Machine-learning estimates, not calculations

compound  functional  remark  work of separation [J/m²]
F-43m GaN(110) on Pnma SrZnO2(001)  surrogate r2SCAN+rVV10  -  2
WSi2(001) (I4/mmm)/LiPd(10-10) (P-6m2) junction  surrogate r2SCAN+rVV10  -  3.66
Cu(001) on top of CeO2(111)  surrogate r2SCAN+rVV10  this method failed a lab check: a work of adhesion's change between two substrates  1.46
Mo2N(100) (I4_1/amd)/RbHoS2(10-14) (R-3m) junction  surrogate r2SCAN+rVV10  this method failed a lab check: work of separation  1.23
AlP(110) (F-43m)/ZnSiAs2(110) (I-42d) junction  surrogate r2SCAN+rVV10  -  2.02
Pm-3m HfRu(110) on F-43m GaP(110)  surrogate r2SCAN+rVV10  this method failed a lab check: work of separation  2.77
Ru2Si(010) (Pnma)/CdS(110) (F-43m) junction  surrogate r2SCAN+rVV10  this method failed a lab check: work of separation  1.57
Bi4Se3(0001) (R-3m)/ErMg(100) (Pm-3m) junction  surrogate r2SCAN+rVV10  -  3.04
Zr(10-11) (P6_3/mmc)/WS2(0001) (P6_3/mmc) junction  surrogate r2SCAN+rVV10  this method failed a lab check: work of separation  1.97
TiSe2(0001) (P-3m1)/LaCu2(10-10) (P6/mmm) junction  surrogate r2SCAN+rVV10  -  1.79
BaPdS2(110) (Cmcm)/LaGaO3(110) (Pnma) junction  surrogate r2SCAN+rVV10  -  0.75
Mg(0001) on top of WO3(010)  surrogate r2SCAN+rVV10  this method failed a lab check: a work of adhesion's change between two substrates  1.92
ZnSe(110) (F-43m)/AlInP2(112) (P-4m2) [zincblende (110)] junction  surrogate r2SCAN+rVV10  -  1.54
Ca(001) on top of V-ended VB2(0001)  surrogate r2SCAN+rVV10  this method has passed no lab check, and failed one on pairs that react  1.95
NaLuS2(0001) (R-3m)/NaHoS2(0001) (R-3m) junction  surrogate r2SCAN+rVV10  -  1.44
Pn-3m Ag2O(110) on P21/c LaVO4(001)  surrogate r2SCAN+rVV10  -  0.92
BaSiF6(11-20) (R-3m)/RuAl2(001) (Fddd) junction  surrogate r2SCAN+rVV10  -  0.46
DyH2(111) (Fm-3m)/CoSn2(101) (I4/mcm) junction  surrogate r2SCAN+rVV10  -  1.54
Sc2C(0001) (P-3m1)/SnSe(010) (Cmcm) junction  surrogate r2SCAN+rVV10  this method failed a lab check: work of separation  1.92
Fm-3m LiCl(100) on I4mm BaSrTi2O6(110) [perovskite (100)]  surrogate r2SCAN+rVV10  -  0.52
ZnO(10-10) (P6_3mc)/MgCN2(01-12) (R-3m) junction  surrogate r2SCAN+rVV10  -  1.5
W(100) (Pm-3n)/ZnAl2Se4(100) (I-4) junction  surrogate r2SCAN+rVV10  this method failed a lab check: work of separation  1.72
Mo3Si(110) (Pm-3n)/CeO2(110) (Fm-3m) junction  surrogate r2SCAN+rVV10  this method failed a lab check: work of separation  2.89
InAs(100) (F-43m)/PtGeSe(100) (Pca2_1) junction  surrogate r2SCAN+rVV10  -  1.29